Machine-learning estimates (not calculations)

Task: estimate the ML-r²SCAN+rVV10 result for CsAgMgCl4 in P21/m, No. 11.
Answer: effective hole mass 2.66 m_0

Q: What does ML-DFT (r2SCAN) give for Lu2Zn2Hg2Se4S3 in R3m?
A: The effective hole mass is 0.64 m_0.

Task: estimate the ML-DFT (r2SCAN) result for Cs(OH)F in P212121, No. 19.
Answer: effective hole mass 21.9 m_0

Task: estimate the ML-DFT (r2SCAN) result for CuPtTaO6 in P42nm, No. 102.
Answer: effective hole mass 2.97 m_0

Q: What does ML-r²SCAN+U give for pyrochlore Y2Ru2O7?
A: The effective hole mass is 2.24 m_0.

Q: What does ML-r²SCAN+rVV10 give for Cs4IClF2 in P2/m?
A: The effective hole mass is 3.5 m_0.

Task: estimate the ML-DFT (r2SCAN) result for KLi3Hg3SbRh3F22 in Cmme, No. 67.
Answer: effective hole mass 14.0 m_0

Task: estimate the ML-r²SCAN+rVV10 result for C11H15BF2 in P-1, No. 2.
Answer: effective hole mass 6.7 m_0

Q: What does ML-DFT (r2SCAN) give for Bi15ScO24 in Pm?
A: The effective hole mass is 3.9 m_0.

Task: estimate the ML-r²SCAN, averaged at 300 K, over all directions result for Lu4Mg6Si3Ge3O24 in C2/c, No. 15.
Answer: average hole effective mass 10.6 m_0

Q: What does ML-r²SCAN+rVV10 give for Cs2LaPuS4 in P2/m, No. 10?
A: The effective hole mass is 2.19 m_0.

Q: What does ML-r²SCAN+U give for EuSc2MnO5 in Cmm2, No. 35?
A: The effective hole mass is 22.4 m_0.

Task: estimate the ML-DFT (r2SCAN) result for Sr8RhPa3F44 in P1.
Answer: effective hole mass 27.2 m_0

Q: What does ML-r²SCAN+rVV10 give for Ge3TeS7 in Pmn21, No. 31?
A: The effective hole mass is 2.33 m_0.

Q: What does ML-r²SCAN+U give for K9Si2Ni10Sb3O28 in C2/c, No. 15?
A: The effective hole mass is 14.1 m_0.

Task: estimate the ML-DFT (r2SCAN) result for GeSi7O16 in Immm, No. 71.
Answer: effective hole mass 1.35 m_0

Q: What does ML-DFT (r2SCAN) give for RaCa2PtO5 in P-1, No. 2?
A: The effective hole mass is 3.06 m_0.

Task: estimate the ML-r²SCAN+U result for Ga2NiPdWO9 in R-3, No. 148.
Answer: effective hole mass 3.8 m_0

Q: What does ML-r²SCAN+rVV10 give for Mg2CdSe3 in C2/c, No. 15?
A: The effective hole mass is 0.71 m_0.

Q: What does ML-r²SCAN+rVV10 give for GePH4Cl3 in R3m, No. 160?
A: The effective hole mass is 0.43 m_0.

Q: What does ML-r²SCAN+rVV10, without spin-orbit coupling, averaged at 300 K, over all directions give for Cu2HfTeSe2 in C2/m, No. 12?
A: The average hole effective mass is 0.45 m_0.

Q: What does ML-r²SCAN+rVV10 give for Sr4SbAsBr2 in P2/m, No. 10?
A: The effective hole mass is 0.84 m_0.

Task: estimate the ML-r²SCAN+rVV10 result for Ga2SnTe4 in P4/n, No. 85.
Answer: effective hole mass 0.45 m_0

Q: What does ML-r²SCAN+rVV10 give for Cs2Sr2PSb in P21/c, No. 14?
A: The effective hole mass is 3.7 m_0.

Task: estimate the ML-DFT (r2SCAN) result for KSn in I41/acd, No. 142.
Answer: effective hole mass 0.74 m_0

Q: What does ML-DFT (r2SCAN) give for Sr8RhZr7O24 in P-1, No. 2?
A: The effective hole mass is 8.2 m_0.

Q: What does ML-r²SCAN+U give for ScZr2F11 in Ibam, No. 72?
A: The effective hole mass is 9.0 m_0.

Q: What does ML-r²SCAN+rVV10 give for Rb4As2SbP in Amm2?
A: The effective hole mass is 1.84 m_0.

Q: What does ML-r²SCAN+rVV10 give for CsCuBr2F in P21/m?
A: The effective hole mass is 2.53 m_0.

Task: estimate the ML-DFT (r2SCAN) result for Pb2Cu(AsO4)2 in C2/m.
Answer: effective hole mass 6.8 m_0

Q: What does ML-r²SCAN+U+rVV10 give for Y7Ga8BiF48 in C2, No. 5?
A: The effective hole mass is 15.6 m_0.

Task: estimate the ML-r²SCAN+U result for In2FeF6 in Pbam, No. 55.
Answer: effective hole mass 7.7 m_0